NiAl(110) bonded to MgF2(100); ML-r2SCAN+rVV10 (remark: this method failed a lab check); reversible work per unit area to separate the interface into two free surfaces 0.29 J m⁻²
K(110) bonded to V-terminated SrVO3(001); ML-r2SCAN+rVV10 (remark: this method failed a lab check); reversible work per unit area to separate the interface into two free surfaces 1.30 J m⁻²
CuPd(110) bonded to Mo5Si3(101); ML-r2SCAN+rVV10 (remark: this method failed a lab check); reversible work per unit area to separate the interface into two free surfaces 3.85 J m⁻²
Ru(0001) on Si-ended Mo3Si(110) (A15 structure); ML-r2SCAN+rVV10 (remark: this method failed a lab check); reversible work per unit area to separate the interface into two free surfaces 4.50 J m⁻²
Pt(001) bonded to rock salt-structured TaN(001); ML-r2SCAN+rVV10 (remark: this method failed a lab check); reversible work per unit area to separate the interface into two free surfaces 4.29 J m⁻²
Sr(111) on MoSi2(110) (molybdenum disilicide structure); ML-r2SCAN+rVV10 (remark: this method failed a lab check); reversible work per unit area to separate the interface into two free surfaces 1.84 J m⁻²
Rh(111) bonded to TaB(101); ML-r2SCAN+rVV10 (remark: this method failed a lab check); reversible work per unit area to separate the interface into two free surfaces 4.99 J m⁻²
CuAu(101) bonded to PbF2(111); ML-r2SCAN+rVV10 (remark: this method failed a lab check); reversible work per unit area to separate the interface into two free surfaces 0.62 J m⁻²
Hf(0001) on BeO(10−10) (wurtzite structure); ML-r2SCAN+rVV10 (remark: this method failed a lab check); reversible work per unit area to separate the interface into two free surfaces 1.23 J m⁻²
In(101) on ZnTiO3(10−14) (ilmenite structure); ML-r2SCAN+rVV10 (remark: this method failed a lab check); reversible work per unit area to separate the interface into two free surfaces 0.58 J m⁻²
CuZn(110) bonded to Pd-terminated PdCoO2(0001); ML-r2SCAN+rVV10 (remark: this method failed a lab check); reversible work per unit area to separate the interface into two free surfaces 4.42 J m⁻²
Nb(110) bonded to Sc-terminated ScB2(0001); ML-r2SCAN+rVV10 (remark: this method failed a lab check); reversible work per unit area to separate the interface into two free surfaces 3.47 J m⁻²
Pd(111) bonded to NiSi2(110); ML-r2SCAN+rVV10 (remark: this method failed a lab check); reversible work per unit area to separate the interface into two free surfaces 4.11 J m⁻²
K(110) on YAlO3(100) (orthorhombic perovskite structure); ML-r2SCAN+rVV10 (remark: this method failed a lab check); reversible work per unit area to separate the interface into two free surfaces 0.55 J m⁻²
V(110) on MoB2(10−14) (rhombohedral MoB2 structure); ML-r2SCAN+rVV10 (remark: this method failed a lab check); reversible work per unit area to separate the interface into two free surfaces 5.12 J m⁻²
Tl(0001) on BaSO4(001) (baryte structure); ML-r2SCAN+rVV10 (remark: this method failed a lab check); reversible work per unit area to separate the interface into two free surfaces 0.30 J m⁻²
Nb(110) bonded to C-terminated WC(0001); ML-r2SCAN+rVV10 (remark: this method failed a lab check); reversible work per unit area to separate the interface into two free surfaces 6.59 J m⁻²
Sn(100) bonded to TiN(001); ML-r2SCAN+rVV10 (remark: this method failed a lab check); reversible work per unit area to separate the interface into two free surfaces 1.06 J m⁻²
Ni(111) bonded to bixbyite-structured In2O3(110); ML-r2SCAN+rVV10 (remark: this method failed a lab check); reversible work per unit area to separate the interface into two free surfaces 1.96 J m⁻²
Sn(100) bonded to Li3PO4(010); ML-r2SCAN+rVV10 (remark: this method failed a lab check); reversible work per unit area to separate the interface into two free surfaces 0.34 J m⁻²
Ca(001) bonded to Nb2O5(100); ML-r2SCAN+rVV10 (remark: this method failed a lab check); reversible work per unit area to separate the interface into two free surfaces 2.77 J m⁻²
Rh(001) bonded to SnO2(110); ML-r2SCAN+rVV10 (remark: this method failed a lab check); reversible work per unit area to separate the interface into two free surfaces 2.03 J m⁻²
Hf(0001) bonded to TiO2-terminated BaTiO3(001); ML-r2SCAN+rVV10 (remark: this method failed a lab check); reversible work per unit area to separate the interface into two free surfaces 3.31 J m⁻²
Cu3Au(111) bonded to LiCl(001); ML-r2SCAN+rVV10 (remark: this method failed a lab check); reversible work per unit area to separate the interface into two free surfaces 0.39 J m⁻²
Ni(001) bonded to BAs(110); ML-r2SCAN+rVV10 (remark: this method failed a lab check); reversible work per unit area to separate the interface into two free surfaces 2.99 J m⁻²
Pt(111) bonded to W2C(101); ML-r2SCAN+rVV10 (remark: this method failed a lab check); reversible work per unit area to separate the interface into two free surfaces 4.42 J m⁻²
Ir(001) bonded to Ti-terminated Ti2SnC(0001); ML-r2SCAN+rVV10 (remark: this method failed a lab check); reversible work per unit area to separate the interface into two free surfaces 6.56 J m⁻²
Al3Sc(111) bonded to Nb2O5(110); ML-r2SCAN+rVV10 (remark: this method failed a lab check); reversible work per unit area to separate the interface into two free surfaces 1.39 J m⁻²
TiAl(101) bonded to α-cristobalite-structured SiO2(001); ML-r2SCAN+rVV10 (remark: this method failed a lab check); reversible work per unit area to separate the interface into two free surfaces 2.34 J m⁻²
Cd(0001) bonded to LiNbO3(11−20); ML-r2SCAN+rVV10 (remark: this method failed a lab check); reversible work per unit area to separate the interface into two free surfaces 0.43 J m⁻²
Ag(111) on Ti-ended Ti2AlC(0001) (211 MAX structure); ML-r2SCAN+rVV10 (remark: this method failed a lab check); reversible work per unit area to separate the interface into two free surfaces 3.33 J m⁻²
Au(001) on CaWO4(001) (scheelite structure); ML-r2SCAN+rVV10 (remark: this method failed a lab check); reversible work per unit area to separate the interface into two free surfaces 0.46 J m⁻²